Properties predicted by machine learning:

a-HfSiOxNy (Hf:Si = 89:11, O:N = 75:25) by ML-r²SCAN with HSE06's shift (remark: a learned potential made the glass; this method failed a lab check) -> predicted Tauc gap 3.92 eV
a-Nb0.42Ta0.41Zr0.17O2.415 by ML-r²SCAN with HSE06's shift (remark: a learned potential made the glass; this method failed a lab check) -> predicted Tauc gap 4.34 eV